Crystal, Symmetry, System, Method, Remark, Result
Fe3Si/ZnSe(110) interface, -, -, ML-DFT-r2SCAN, -, interface energy E_int 2.2 J/m²
Zr6Fe2Cd intermetallic, "Immm, No. 71", -, ML-DFT-r2SCAN, -, estimated VBM–CBM gap 0.0 eV
Na4PbSi2Te6, "C2, No. 5", "(310) face, from the bulk band edges", ML-r2SCAN+rVV10, -, VBM depth below vacuum 5.0 eV
melt-quenched amorphous ZnWGeGaOx (Zn:W:Ge:Ga = 44:30:15:11), -, -, ML-r2SCAN+rVV10, a learned potential made the glass, Young's modulus E 58 GPa
barium lanthanum oxide (BaLa2O4), "C2/c, No. 15", -, ML-DFT-r2SCAN, -, electron band mass 0.9 m0
TiRu3 intermetallic, "R-3m, No. 166", -, ML-DFT-r2SCAN, -, elastic shear modulus 91 GPa
melt-quenched amorphous Ga–Ge (45 at.% Ga and 55 at.% Ge), -, -, ML-r2SCAN+rVV10, a learned potential made the glass, density ρ 5.5 g/cm³
scandium indium nitride (Sc6In2N), "P4/mmm, No. 123", -, ML-DFT-r2SCAN, -, ωp 2.3 eV
amorphous As54Mg46 oxynitride with 21% N, -, -, ML-DFT-HSE06, a learned potential made the glass, estimated band gap including tail states 3.7 eV
Ni(001) on BaO(110) (rock salt structure), -, -, ML-r2SCAN+rVV10 with HSE06 band edges, -, n-SBH 0.7 eV
"melt-quenched amorphous Si-Ti-P-O-N (cation ratio Si:Ti:P = 87:10:3, N/(N+O) = 0.46)", -, -, ML-r2SCAN with HSE06's shift, a learned potential made the glass; this method failed a lab check, estimated optical band gap Eg from the Tauc plot 3.6 eV
Zn0.6875Mg0.3125S0.1875Se0.8125/Al0.5625Ga0.4375As0.3125P0.6875 on InP(001), -, -, ML-HSE06+SOC, this method failed a lab check, VBO (Zn0.6875Mg0.3125S0.1875Se0.8125 − Al0.5625Ga0.4375As0.3125P0.6875) -0.8 eV
CaZr4Br18, P-31m, -, ML-PBE0, -, ΔEf -1.6 eV atom⁻¹
Ti2V2SiC3, P63/mmc, (10-10) surface, ML-RPBE, -, RPBE-calculated carbon adsorption energy ΔE_C* 2.3 eV
NaMg3As4Al2O12(O2), Cm, -, ML-DFT-HSE06, -, estimated VBM–CBM gap 2.0 eV
Sr3Nb on amorphous ZrO2, -, -, ML-DFT-r2SCAN, a learned potential made the glass, ideal work of separation with unrelaxed surfaces 3.2 J/m²
MoN on Ge(110), -, -, ML-DFT-r2SCAN, -, interface energy E_int -1.9 J/m²
RuP2(010)/Sc2S3(001) heterostructure, -, -, ML-r2SCAN+rVV10 with HSE06 band edges, -, VBO (RuP2 − Sc2S3) 0.4 eV
ScSnS2, C2/c, (100) surface, ML-DFT-r2SCAN, -, work function φ 4.4 eV
melt-quenched amorphous SiAlTiZrOx (Si:Al:Ti:Zr = 67:20:8:5), -, -, ML-r2SCAN+rVV10, a learned potential made the glass, density ρ 2.5 g/cm³
GeSi4, I41/a, -, ML-DFT-HSE06, -, estimated VBM–CBM gap 1.1 eV
cesium calcium iodide (Cs3CaI5), "Pmn21, No. 31", -, ML-r2SCAN+U+rVV10, -, effective hole mass 4 m0
Sn(110)/MgS(100) contact, -, -, ML-r2SCAN+rVV10 with HSE06 band edges, this method failed a lab check, n-SBH 2.2 eV
"β-Ga2O3/β-Al1.5Ga0.5O3 heterojunction, (−201) orientation, at the in-plane lattice constant of β-Al0.75In0.25GaO3", -, -, an ML model of a dielectric-dependent hybrid+SOC, this method failed a lab check, CBO (β-Al1.5Ga0.5O3 − β-Ga2O3) 1.2 eV
GaGeSe3, P-31m, -, ML-r2SCAN+rVV10, without LO-TO splitting, highest-frequency Γ mode without LO–TO splitting 328 1/cm
lutetium titanium sulfide (Lu2TiS5), "C2/m, No. 12", -, "ML-r2SCAN+rVV10, without spin-orbit coupling, over all directions", -, electron band mass 1.2 m0
ordered Rb1.5K0.5CO3, "P-3m1, No. 164", -, ML-DFT-HSE06, -, clamped-ion dielectric permittivity ε(∞) 2.2
chromium rhenium oxide (Cr2ReO6), "P42/mnm, No. 136", -, ML-DFT-HSE06, -, estimated VBM–CBM gap 1.2 eV
RbKAgSeBr, Cmc21, -, ML-DFT-r2SCAN, -, r2SCAN electronic dielectric constant 4.3
Cr, Fm-3m, dilute Sb solute, ML-DFT-r2SCAN, -, heat of solution ΔH_sol from the pure element 1.1 eV
bilayer Li2Hf(OH)6, -, -, ML-r2SCAN+rVV10, this method failed a lab check, interlayer separation energy 0.50 J/m²
GaAs0.125Sb0.875/In0.5Al0.5As0.625Sb0.375 on GaAs(001), -, -, ML-HSE06+SOC, this method failed a lab check, VBO (GaAs0.125Sb0.875 − In0.5Al0.5As0.625Sb0.375) 0.6 eV